These calculated values have been blurred a little, so none is exact.

The approximate r2SCAN functional places the ΔG_seg (bulk → GB) for La in Cu at 900 K at about -2.00 eV.
For Ti migration by the interstitial mechanism in Ge (Fd-3m, diamond-cubic, charge +1, unpaired electrons: 3), the migration barrier for 3D percolation at the approximate r2SCAN level of theory is about 0.78 eV.
Within the approximate HSE06 approximation, the (4+/3+) charge transition level above the VBM for the C-C pair (CN–CN) in wurtzite aluminium nitride (remark: C_N–C_N(+4) may not be converged; C_N–C_N(+3) may not be converged) takes the value 0.64 eV.
The approximate HSE06 prediction for the E_mig along [0 1 0] of interstitial Ag diffusion in YF3 (yttrium(III) fluoride) (Pnma, no. 62, orthorhombic, q = 0, unpaired electrons: 1) is about 0.42 eV.
Approximate HSE06 metastable (4+/3+) charge transition level below the CBM for C on N's site next to Cd on Ga's site in wurtzite GaN (P63mc) (remark: C_N–Cd_Ga(+4) may not be converged): about 1.6 eV.
As for Li on Al's site next to a vacancy of N in wurtzite AlN (P63mc), the (+/0) charge transition level above the VBM with approximate PBE0 comes out at 2.51 eV.
In the approximate HSE06 description of vacancy-mediated Al diffusion on the Ti sublattice in TiO2 (titanium(IV) oxide) (P4_2/mnm, no. 136, rutile, q = -5) (remark: The guest and the vacancy have formal charges of one sign, so they may repel, and be kept together only by the definition), the maximum saddle-point energy of jumps in which the solute moves is 1.8 eV.
The (0/-) charge transition level above the VBM for an Y-on-Al substitution (YAl) in sapphire (aluminum(III) oxide) (remark: at or just beyond a band edge in HSE06), according to approximate r2SCAN, is about 8.07 eV.
The approximate r2SCAN+rVV10 with HSE06 band edges data give the conduction-band edge of PtTeS above that of TiNBr for PtTeS on TiNBr as about 0.1 eV.
For reference, the approximate HSE06 E_bind (La(Hf) (q = 0) + Mg(Hf) (q = +1) ⇌ (La(Hf)-Mg(Hf)) (q = +1), positive if bound) for the La-Mg pair (LaHf–MgHf) in ferroelectric orthorhombic hafnium(IV) oxide (remark: the host may rearrange around La_Hf–Mg_Hf(+1); the host may rearrange around Mg_Hf(+1)) is about 0.81 eV.
Approximate HSE06 migration energy barrier Em parallel to the (0 0 1) plane for Mn migration by the interstitial mechanism in BN (P63/mmc, hexagonal, charge 0, unpaired electrons: 3): about 0.45 eV.
If approximate r2SCAN is used for Sn migration by the vacancy mechanism in La2O3 (P-3m1, hexagonal, on La's site, paired with a vacancy of La, charge -2), the resulting maximum saddle-point energy of jumps in which the solute moves is 1.4 eV.
For a N-on-O substitution (NO) in hexagonal lanthanum sesquioxide (P-3m1, no. 164) (remark: the host may rearrange around N_O(+2); N_O(+3) may not be converged), the approximate HSE06 metastable (3+/2+) charge transition level above the VBM is about 1.73 eV.
Entry for the Ba-C pair (BaHf–CO) in baddeleyite-type hafnium(IV) oxide (remark: the host may rearrange around Ba_Hf–C_O(+4); Ba_Hf–C_O(+4) may not be converged; the host may rearrange around C_O(+6); C_O(+6) may not be converged): approximate HSE06 E_bind (Ba(Hf) (q = -2) + C(O) (q = +6) ⇌ (Ba(Hf)-C(O)) (q = +4), positive if bound) = 4.19 eV.
Result for Hf on Zr's site next to Si on Zr's site in monoclinic ZrO2 (P21/c) (remark: some electrons of Hf_Zr–Si_Zr(-2) may be the host's own), approximate HSE06 level, (-/2-) charge transition level below the CBM: 0.5 eV.
With the approximate r2SCAN functional, the migration barrier for 3D percolation for vacancy-mediated Ti diffusion on the Ga sublattice in GaSb (gallium(III) antimonide) (F-43m, no. 216, zinc-blende, q = -2) works out to about 1.3 eV.
